HfNb2BiCo8 (space group R3m) was studied in ML-r2SCAN meta-GGA, where its hydrostatic bulk modulus equals 174 GPa. tetragonal Ta4Nb5W (space group No. 123) was studied in ML-r2SCAN meta-GGA, where its hydrostatic bulk modulus equals 199 GPa. Within ML-r2SCAN meta-GGA, tetragonal La2PtPdAl6 (space group No. 99) is found to have a hydrostatic bulk modulus of 93 GPa. AlO(OH) (space group Cmc21) was studied in ML-r²SCAN+rVV10, where its hydrostatic bulk modulus equals 113 GPa. Within ML-r2SCAN meta-GGA, orthorhombic YCu2GeC (space group No. 63) is found to have a hydrostatic bulk modulus of 127 GPa. YInGe (space group C2/m) was studied in ML-r2SCAN meta-GGA, where its hydrostatic bulk modulus equals 66 GPa. tetragonal La4IrNSe2 (space group No. 85) was studied in ML-r²SCAN+rVV10, where its hydrostatic bulk modulus equals 72 GPa. hexagonal Na2FeI4 (space group No. 190) was studied in ML-r²SCAN+U+rVV10, where its hydrostatic bulk modulus equals 17 GPa. Within ML-r²SCAN+U, MnP2S6 (space group C2/m) is found to have a hydrostatic bulk modulus of 19 GPa. tetragonal YBi2Zn4 (space group No. 139) was studied in ML-r2SCAN meta-GGA, where its hydrostatic bulk modulus equals 60 GPa. orthorhombic CoTa8Se8 (space group No. 62) was studied in ML-r2SCAN meta-GGA, where its hydrostatic bulk modulus equals 60 GPa. tetragonal LaYIn (space group No. 139) was studied in ML-r2SCAN meta-GGA, where its hydrostatic bulk modulus equals 46 GPa. Within ML-r²SCAN+rVV10, cubic Pb3SnSe4 (space group No. 221) is found to have a hydrostatic bulk modulus of 55 GPa. Within ML-r²SCAN+rVV10, triclinic TiSiGeCS3O3 (space group No. 1) is found to have a hydrostatic bulk modulus of 19 GPa. orthorhombic Ba5Fe4Mo4O20 (space group No. 53) was studied in ML-r²SCAN+U, where its hydrostatic bulk modulus equals 137 GPa. Within ML-r²SCAN+rVV10, orthorhombic MgBeSe2 (space group No. 26) is found to have a hydrostatic bulk modulus of 62 GPa. Within ML-r²SCAN+rVV10, rhombohedral MgF2 (space group No. 166) is found to have a hydrostatic bulk modulus of 72 GPa. Within ML-r²SCAN+rVV10, monoclinic Cr2Ge3O12 (space group No. 15) is found to have a hydrostatic bulk modulus of 74 GPa. La4Ir3Si (space group Pmm2) was studied in ML-r2SCAN meta-GGA, where its hydrostatic bulk modulus equals 82 GPa. Within ML-r2SCAN meta-GGA, Os2Al3 (space group I4/mmm) is found to have a hydrostatic bulk modulus of 223 GPa. trigonal MnRhTeO6 (space group No. 163) was studied in ML-r²SCAN+U, where its hydrostatic bulk modulus equals 114 GPa. Within ML-r2SCAN meta-GGA, MgMo2Si2 (space group P4/mbm) is found to have a hydrostatic bulk modulus of 188 GPa. Within ML-r2SCAN meta-GGA, Mn2Mo7P6O38 (space group Pna21) is found to have a hydrostatic bulk modulus of 43 GPa. Within ML-r2SCAN meta-GGA, Y4Ag3Sn (space group I4/mmm) is found to have a hydrostatic bulk modulus of 70 GPa.